Rough figures, taken from calculations and perturbed at random.

Here the ΔE_seg per defect for a (10-12) grain boundary in Ru with a vacancy at the expanded site is given by approximate r²SCAN (Ansatz, relaxing) as -0.7 eV.
If you need the three-dimensional migration energy for Be migration by the interstitial mechanism in ZnTe (F-43m, zinc-blende, charge +2), approximate DFT (r2SCAN) gives 0.42 eV.
Density functional theory with approximate r²SCAN (Ansatz, relaxing) puts the ΔE_seg per defect for the Mo Σ5(310) grain boundary with C at interstitial site 3 at -2.27 eV.
For a-Co0.50Si0.50/Si interface model 3 with B_Si in plane 2 (site 1, 4 Si in the first shell), approximate HSE06 + SOC gives the change in electron Schottky barrier height as about 0.44 eV.
With exchange and correlation described by approximate dielectric-dependent hybrid + SOC, the VBM of β-Ga2O3 relative to β-AlGaO3 for β-Ga2O3/β-AlGaO3 on β-Al0.25Ga1.75O3(−201) (remark: this method failed a lab check: barrier for holes) is about 0.3 eV.
For Cu (interstitial) at the boundary between the Si0.5Ge0.5 layer and the underlying Ge(001) (1.55×10¹⁴ cm⁻²) (remark: another sort of site lies lower; the alloy is an ordered stand-in), we find the approximate DFT (r2SCAN) partition energy ΔE_part (Si0.5Ge0.5 − Ge) to be -0.42 eV.
For the three-dimensional migration energy of Mg migration by the vacancy mechanism in Y2O3 (Ia-3, bixbyite, on Y's site, paired with a vacancy of Y, charge -4) (remark: The guest and the vacancy have formal charges of one sign, so they may repel, and be kept together only by the definition), approximate hybrid DFT (HSE06) yields about 2.45 eV.
If you need the ΦBp for ZrNi3 (0001) on top of RbNdSe2 (0001) (remark: this method failed a lab check: a barrier's change between two metals on one substrate; 4f levels left out), approximate r²SCAN+rVV10 with HSE06 band edges gives about 0.3 eV.
With approximate hybrid DFT (HSE06), the Ec − ε(-/0) for Y on Ti's site next to Y on Ti's site in anatase TiO2 (I41/amd) is 2.31 eV.
The W_sep obtained with approximate r²SCAN+rVV10 for P63/mmc NiSb(10-10) on P3121 GeO2(10-10) (remark: this method failed a lab check: work of separation) is 1.09 J/m2.
The lowest calculated energy vs. the NN pair (charge +3, separation 4.31 Å) that approximate DFT (r2SCAN) assigns to the (V_O + Zr_In) complex in bixbyite In2O3 is about -0.36 eV.
Within the approximate DFT (r2SCAN) approximation, the segregation energy from bulk Si for In in place of Ge or Si at the interface of Si on Si0.75Ge0.25(001) (0.83×10¹⁴ per cm²) (remark: the alloy is an ordered stand-in) takes the value -0.13 eV.
Q: What is the approximate hybrid DFT (HSE06) binding energy Eb for neutral pair from neutral constituents (energy cost of separating the pair) for the (H_i + B_C) complex in diamond (C)? A: 4.3 eV.
With the approximate HSE06 + SOC functional, the VBM of Hg0.25Cd0.75S relative to Zn0.0625Cd0.9375S0.75Se0.25 for the interface of Cd0.75Hg0.25S with Zn0.0625Cd0.9375S0.75Se0.25 (substrate: InP(110)) works out to about -0.1 eV.
System: trigonal GeO2 (10-10) covered by AlP (110); functional: approximate r²SCAN+rVV10; W_sep: about 2.1 J/m2.
The approximate hybrid DFT (HSE06) functional places the binding energy Eb for Fermi level in the middle of the gap (energy cost of separating the pair) for the (Ga_Ge + C_Ge) complex in α-Ge at about 0.32 eV.
Checked the approximate hybrid DFT (HSE06) binding energy Eb for neutral pair from neutral constituents (energy cost of separating the pair) for the (V_Zn + P_Te) complex in sphalerite ZnTe (remark: P_Te–v_Zn can rearrange into a lower defect) and got about 0.49 eV.
With approximate hybrid DFT (HSE06), the binding energy Eb for neutral pair from neutral constituents (energy cost of separating the pair) for the (V_N + B_Si) complex in sinoite (Si2N2O) (remark: B_Si–v_N can rearrange into a lower defect; v_N(0) can rearrange into a lower defect; v_N can rearrange into a lower defect) is about 5.07 eV.
